Rough figures, taken from calculations and perturbed at random

Crystal	Space group	System	Method	Result
BeO	-	-3 state of interstitially diffusing N, wurtzite	approximate r2SCAN	energy barrier for diffusion (excluding formation) (in all three dimensions) 2.67 eV
Si	Fd-3m	interstitial B atom in the +1 charge state, diamond-cubic	approximate r2SCAN	hopping barrier for long-range diffusion (in all three dimensions) 1.04 eV